Surrogate-model predictions

{"formula": "BaSiO3(001) [P212121] covered by CuS2(100) [Pa-3]", "xc": "ML-r²SCAN+rVV10", "remark": "this method failed a lab check: work of separation", "work of interfacial separation [J m-2]": 0.42}
{"formula": "Ba(110)/SrO(001) stack", "xc": "ML-r²SCAN+rVV10", "remark": "this method failed a lab check: a work of adhesion's change between two substrates", "work of separation (WoS) [J m-2]": 0.45}
{"formula": "KNbO3(010) [Amm2] covered by ZnGeP2(101) [I-42d]", "xc": "ML-r²SCAN+rVV10", "work of interfacial separation [J m-2]": 0.72}
{"formula": "Au(001)/Nb2O5(111) stack", "xc": "ML-r²SCAN+rVV10", "remark": "this method failed a lab check: a work of adhesion's change between two substrates", "work of separation (WoS) [J m-2]": 0.57}
{"formula": "Al3Sc(111)/HfSi2(111) stack", "xc": "ML-r²SCAN+rVV10", "remark": "this method has passed no lab check, and failed one on pairs that react", "work of separation (WoS) [J m-2]": 2.34}
{"formula": "HfO2(010) [Pbca] covered by TaB(010) [Cmcm]", "xc": "ML-r²SCAN+rVV10", "remark": "this method failed a lab check: work of separation", "work of interfacial separation [J m-2]": 3.22}
{"formula": "AuSn(10-11) [P63/mmc] covered by RhSi(100) [P213]", "xc": "ML-r²SCAN+rVV10", "work of interfacial separation [J m-2]": 1.8}
{"formula": "MnPt(110) [P4/mmm] covered by Pb(111) [Fm-3m]", "xc": "ML-r²SCAN+rVV10", "work of interfacial separation [J m-2]": 2.08}
{"formula": "NbP(001) [I41md] covered by Ni2Si(100) [Pnma]", "xc": "ML-r²SCAN+rVV10", "work of interfacial separation [J m-2]": 4.46}
{"formula": "MgAl2C2(10-11) [P-3m1] covered by YGe(001) [Cmcm]", "xc": "ML-r²SCAN+rVV10", "remark": "this method failed a lab check: work of separation", "work of interfacial separation [J m-2]": 1.23}
{"formula": "Pa(110) [I4/mmm] covered by TaN(11-20) [P-62m]", "xc": "ML-r²SCAN+rVV10", "work of interfacial separation [J m-2]": 4.4}
{"formula": "Ta2N(11-2-1) [P-31m] covered by TaSb2(20-1) [C2/m]", "xc": "ML-r²SCAN+rVV10", "work of interfacial separation [J m-2]": 2.6}
{"formula": "HfO2(111) [Fm-3m] covered by Ca(111) [Fm-3m]", "xc": "ML-r²SCAN+rVV10", "remark": "this method failed a lab check: work of separation", "work of interfacial separation [J m-2]": 0.96}
{"formula": "Pt(111) on B-ended YB2(0001) (aluminium diboride structure)", "xc": "ML-r²SCAN+rVV10", "remark": "this method has passed no lab check, and failed one on pairs that react", "work of separation (WoS) [J m-2]": 5}
{"formula": "Al2TiO5(010) [Cmcm] covered by BaTiO3(110) [P4mm]", "xc": "ML-r²SCAN+rVV10", "work of interfacial separation [J m-2]": 1.37}
{"formula": "InF3(10-14) [R-3c] covered by ZrO2(110) [Pca21]", "xc": "ML-r²SCAN+rVV10", "work of interfacial separation [J m-2]": 2.86}